Surrogate-model predictions

When phosphorus at a gallium site next to a Te_O substitution in beta-Ga2O3 in C2/m is calculated with ML-HSE06, the association energy for P_Ga(0) + Te_O(0) → P_Ga–Te_O(0) is 0.75 eV.
We ran ML-predicted HSE06 on Na on Cd's site next to interstitial K in zinc-blende CdTe and found that its binding energy (positive if they attract) (between neutral defects) is 1.98 eV.